Rough figures, taken from calculations and perturbed at random

compound  symmetry  case  functional  remark  result
m-HfO2  -  Ba dopant on a Hf site adjacent to an interstitial Cu atom  approximate HSE06  -  (-1/-3) charge transition level above the VBM 4.78 eV
h-BN  No. 194  Al dopant on a B site adjacent to a vacancy on the B sublattice  approximate HSE06  Al_B–v_B(-2) has rearranged away from the named sites; Al_B–v_B(-3) has rearranged away from the named sites; Al_B–v_B(-3) may not be converged  (-2/-3) charge transition level above the VBM 4.77 eV
β-Ga2O3  -  Ca dopant on a Ga site adjacent to a Sn dopant on a Ga site  approximate HSE06  -  (+1/0) charge transition level above the VBM 0.33 eV